compound	symmetry	theory	formation energy [eV per atom]
InB7P8	C2/c	ML-r2SCAN meta-GGA	-0.23